K8Na2Lu2OSe7 [I222] was studied in ML-HSE06, where its estimated electronic band gap equals 3.27 eV.
Within ML-HSE06, SnCa₂GeAs₄ [I4̄, no. 82] is found to have an estimated electronic band gap of 1.50 eV.
Within ML-HSE06, Al₂NiI₆Br₂ [P3̄, no. 147] is found to have an estimated electronic band gap of 2.82 eV.
Within ML-HSE06, La₃Te₄Br [Pnma, no. 62] is found to have an estimated electronic band gap of 0.91 eV.
Within ML-HSE06, Cd₂V₂Th₂O₁₁ [P3, no. 143] is found to have an estimated electronic band gap of 3.99 eV.
Sc₂Si₃N₆ [Pm, no. 6] was studied in ML-HSE06, where its estimated electronic band gap equals 3.52 eV.
Within ML-DD-RSH-CAM, Mg₃N₂ [Pnma, no. 62] is found to have an estimated electronic band gap of 3.20 eV.
BiAs₉ [P2₁, no. 4] was studied in ML-HSE06, where its estimated electronic band gap equals 1.05 eV.
RbKZnH4 [Cmcm] was studied in ML-HSE06, where its estimated electronic band gap equals 4.76 eV.
Within ML-HSE06, V₂LiCa₆ [P2₁/c, no. 14] is found to have an estimated electronic band gap of 0.00 eV.
Within ML-HSE06, ZrLi₂O₃ [P6₃/mcm, no. 193] is found to have an estimated electronic band gap of 5.34 eV.
CaGeP₂O₈ [C2/c, no. 15] was studied in ML-DD-r2SCANH with spin-orbit coupling, where its estimated electronic band gap equals 8.65 eV.
Sr2V2O7 [P-1] was studied in an ML model of an optimally tuned hybrid, where its estimated electronic band gap equals 6.04 eV.
Sr₃TeO₆ [P2₁/c, no. 14] was studied in ML-DD-RSH-CAM with spin-orbit coupling, where its estimated electronic band gap equals 7.16 eV.
Zn₃Na₂K₂S₅ [I4̄, no. 82] was studied in ML-DD-RSH-CAM with spin-orbit coupling, where its estimated electronic band gap equals 4.46 eV.
TiCuTeO₅ [P1̄, no. 2] was studied in an ML model of an optimally tuned hybrid with spin-orbit coupling, where its estimated electronic band gap equals 3.25 eV.